Estimates, from a fitted model

# ML-estimated stiffness coefficient C44 [GPa]; ML-estimated polycrystalline bulk modulus [GPa]; ML-estimated enthalpy of formation from the elements [eV/atom]
CrRh2Se6 is 53 106 -0.54
K0.95Li0.05Cl is 6.4 18.5 -2.26
Nb0.49Ti2.51 is 41.0 107 0.00
Mn23Ni54O23 is 73 149 -0.78
OsS (P63mc) is 76 194 -0.29
Ru0.02Fe0.98Si is 130 181 -0.40
CaAlRu is 41.0 85 -0.39
Br4Cl3Na3Sn2 is 7.3 16.6 -1.39
Re54Fe23Be23 is 158 291 -0.12
AlIr3 is 161 300 -0.47
Y3Co3Sn4 is 56 92 -0.56
MnNi2I6 is 6.6 18.3 -0.45
Zr0.9Cr0.1 is 31.4 90 -0.03
AlCrCu is 79 118 -0.15
Mn2Si is 105 153 -0.33
SrReH2O4 is 23.8 59 -1.88
SrEu3H4I4 is 14.9 27.9 -1.37
Fe0.17Ni0.83 is 122 184 -0.08
N0.9975Br0.0025 is 0.394 2.17 0.09
Dy(HS)2 (P-3m1) is 22.3 36.9 -1.20
TiV2 is 30.9 138 -0.04
TaSe1.6S0.4 (P63/mmc) is 12.9 49.3 -0.97
NaCdF3 is 17.9 57 -2.62
Fe0.4Pd3.6 is 87 189 -0.08